Neural-network predictions for materials that may not exist

CuUVO6 (space group P21/c), (010) surface
functional: ML-r2SCAN+rVV10
ionisation energy: 6.38 eV

Al17O21N3 (10-1) (space group P1)
functional: ML-r²SCAN
ionisation energy: 5.66 eV

TiNbP2O9Cl (001) (space group P4/n)
functional: ML-r2SCAN+U+rVV10
ionisation energy: 8.62 eV

TiHfO4 (110) (space group P-421m)
functional: ML-r²SCAN
ionisation energy: 7.75 eV

NaPuVF6 (0001) (space group P-31c)
functional: ML-r2SCAN+U
ionisation energy: 3.47 eV

NaScSnSe3 (10-1) (space group C2)
functional: ML-r2SCAN+rVV10
ionisation energy: 4.73 eV

LuAP (01-12) (space group R-3)
functional: ML-r²SCAN
ionisation energy: 5.25 eV

ZnGeF4 (100) (space group I-4)
functional: ML-r²SCAN
ionisation energy: 7.76 eV